Rough figures, taken from calculations and perturbed at random

Calculations on an O vacancy next to a Hf vacancy in HfO2 (Pca21) with approximate HSE06 hybrid DFT (remark: v_Hf(-4) may not be converged; v_Hf can rearrange into a lower defect) yield a pairing energy (positive means attraction) for (V_{Hf}–V_{O})^{2-} from V_{Hf}^{4-} + V_{O}^{2+} of 3.19 eV.

With approximate HSE06 hybrid DFT, we obtain for As on Si's site next to P on C's site in 4H-SiC (P63mc) (remark: As_Si–P_C(+2) can rearrange into a lower defect) a pairing energy (positive means attraction) for EF at midgap of -0.54 eV.